Predictions of a model fitted to DFT (not first-principles results)

Calculations on monolayer WSSe (Se side down) on NiSi2(110) with ML-r2SCAN+rVV10 yield a rigid work of separation of 0.4 J/m^2.
With ML-r2SCAN+rVV10, we obtain for the NbS2/ML BiOCl junction a rigid work of separation of 0.2 J/m^2.
With ML-r2SCAN+rVV10, we obtain for monolayer PdSe2 on MoSi2(110) a rigid work of separation of 2.1 J/m^2.
With ML-r2SCAN+rVV10, we obtain for monolayer Bi2Se3 on VS2 a rigid work of separation of 0.3 J/m^2.
With ML-r2SCAN+rVV10, we obtain for the Rh(111)/ML phosphorene junction a rigid work of separation of 3.8 J/m^2.
With ML-r2SCAN+rVV10, we obtain for the Ti2CCl2/ML Sb2Te3 junction a rigid work of separation of 0.2 J/m^2.
Calculations on the Tl(0001)/ML ZrSe2 junction with ML-r2SCAN+rVV10 yield a rigid work of separation of 0.6 J/m^2.
Calculations on monolayer arsenene on NiSi2(110) with ML-r2SCAN+rVV10 yield a rigid work of separation of 0.6 J/m^2.
Calculations on the Tl(10-10)/ML ZrNCl junction with ML-r2SCAN+rVV10 yield a rigid work of separation of 0.3 J/m^2.
Calculations on the VS2/ML WSe2 junction with ML-r2SCAN+rVV10 yield a rigid work of separation of 0.3 J/m^2.
With ML-r2SCAN+rVV10, we obtain for monolayer ZrNCl on Cr(110) a rigid work of separation of 0.9 J/m^2.
Calculations on the Au(111)/ML SnO junction with ML-r2SCAN+rVV10 yield a rigid work of separation of 1.1 J/m^2.
With ML-r2SCAN+rVV10, we obtain for the In(101)/ML Bi2Te3 junction a rigid work of separation of 0.5 J/m^2.
Calculations on the PtTe/ML ZrS2 junction with ML-r2SCAN+rVV10 yield a rigid work of separation of 0.3 J/m^2.
Calculations on monolayer MoSe2 on Ti(0001) with ML-r2SCAN+rVV10 yield a rigid work of separation of 2.0 J/m^2.
With ML-r2SCAN+rVV10, we obtain for the CoSi2(110)/ML Bi2Se3 junction a rigid work of separation of 1.5 J/m^2.